Surrogate-model predictions

[ML-estimated r²SCAN+rVV10] Cmcm ZrSi2 (010)/P63/mmc Ru (10-10) stack: work of separation = 5.3 J/m²
[ML-estimated r²SCAN+rVV10] P213 PtAl (100)/Fm-3m Ni (100) stack: work of separation = 3.9 J/m²
[ML-estimated r²SCAN+rVV10] Zn(0001) on NaF(110) (rock salt structure) (remark: this method failed a lab check: a work of adhesion's change between two substrates): work of separation = 0.5 J/m²
[ML-estimated r²SCAN+rVV10] Pm-3m YMg(100) on Fm-3m ScSe(100): work of separation = 1.7 J/m²
[ML-estimated r²SCAN+rVV10] Pm-3m MgPd (110)/Im-3m W (111) stack: work of separation = 3.2 J/m²
[ML-estimated r²SCAN+rVV10] Fm-3m Pd(111) on Fd-3m Fe3O4(111): work of separation = 3.5 J/m²
[ML-estimated r²SCAN+rVV10] Fd-3m LiGa(100) on P42/ncm AuBr(001) (remark: this method failed a lab check: work of separation): work of separation = 0.4 J/m²
[ML-estimated r²SCAN+rVV10] Pm-3m HoHg(111) on Fm-3m CdF2(111) (remark: this method failed a lab check: work of separation): work of separation = 2.8 J/m²
[ML-estimated r²SCAN+rVV10] P21/m NbSe3 (001)/I-42d CuGaSe2 (101) stack (remark: this method failed a lab check: work of separation): work of separation = 0.4 J/m²
[ML-estimated r²SCAN+rVV10] V(110) on ZrSiO4(100) (zircon structure) (remark: this method failed a lab check: a work of adhesion's change between two substrates): work of separation = 1.8 J/m²
[ML-estimated r²SCAN+rVV10] R-3c Ni3C (10-14)/P63/mmc TiSe (10-10) stack: work of separation = 2.5 J/m²
[ML-estimated r²SCAN+rVV10] Sc (0001) on top of rock salt-type NaF (110) (remark: this method failed a lab check: a work of adhesion's change between two substrates): work of separation = 1 J/m²
[ML-estimated r²SCAN+rVV10] P-31m PbSb2O6 (11-20)/Pnma YAlO3 (110) stack: work of separation = 2.3 J/m²
[ML-estimated r²SCAN+rVV10] Pca21 HfO2 (110)/P-31m PbSb2O6 (10-11) stack: work of separation = 1.8 J/m²
[ML-estimated r²SCAN+rVV10] I4/mmm MoSi2(101) on P63/mmc PtSn(10-10): work of separation = 2.3 J/m²
[ML-estimated r²SCAN+rVV10] Pnma NiGe (001)/Pm-3m CoAl (110) stack: work of separation = 2.9 J/m²
[ML-estimated r²SCAN+rVV10] Pm-3m YbPd (110)/I-42d AgInSe2 (110) stack (remark: this method failed a lab check: work of separation): work of separation = 1.7 J/m²
[ML-estimated r²SCAN+rVV10] I-43m Ca4Al6O13 (100)/Fm-3m HgF2 (100) stack: work of separation = 1.3 J/m²
[ML-estimated r²SCAN+rVV10] I41/amd MoB (001)/Fm-3m TiN (100) stack: work of separation = 3.5 J/m²
[ML-estimated r²SCAN+rVV10] Pm-3m CoGa (110)/Fm-3m LiBr (100) stack (remark: this method failed a lab check: work of separation): work of separation = 0.3 J/m²
[ML-estimated r²SCAN+rVV10] Fm-3m Cu (111)/P63/mmc Hf2S (0001) stack: work of separation = 3.9 J/m²
[ML-estimated r²SCAN+rVV10] P4/mmm MnGa(001) on Pnnm RuP2(101) (remark: this method failed a lab check: work of separation): work of separation = 3.4 J/m²
[ML-estimated r²SCAN+rVV10] P63/mmc Sm (0001)/Cmcm CaSO4 (100) stack (remark: this method failed a lab check: work of separation): work of separation = 1.1 J/m²
[ML-estimated r²SCAN+rVV10] Fm-3m ZrN (100)/Cmmm BiTi8O7 (010) stack: work of separation = 1.5 J/m²